At the ML-r2SCAN+rVV10 and r2SCAN level, Al6Ga2Mg3Se16Zn (P2, no. 3) shows an ω_LO,max of 416 cm^-1.